Predictions of a model fitted to DFT for possibly hypothetical materials.

Calculations on Y3Ti2Mn3 (C2) with ML-r2SCAN yield a predicted band gap Eg of 0.00 eV. With ML-r2SCAN, we obtain for a neutral vacant In site in Heusler LaAg2In (In-rich) an energy of formation of 2.22 eV. Calculations on a VPd2/AlGaAs2(001) stack with ML-r2SCAN yield a specific interfacial energy of 0.37 J m⁻². With ML-r²SCAN+rVV10 with HSE06 band edges, we obtain for Ni on Cu's site in Cu2MgGeTe2Se2 (C2) (in the growth that favours it most) (remark: further charges may be stable) an energy of defect formation with the Fermi level at the gap centre of 0.78 eV.